A fitted model's guesses:

Compound; Symmetry; System; Functional; Remark; Result
monoclinic C17H19ClN2S; #7; -; ML-r²SCAN+rVV10; -; m_h* 10.2 mₑ
a-HfO2/crystalline Sc3Pd interface; -; -; ML-DFT-r2SCAN; a learned potential made the glass; rigid work of separation 4.27 J m⁻²
Ti3Ru4Ga; R-3m; (0001) surface; ML-DFT-r2SCAN; -; specific surface energy 2.65 J m⁻²
cubic Cs2Sr2C3O9; #199; (100) face; ML-DFT-r2SCAN; -; specific surface energy 0.46 J m⁻²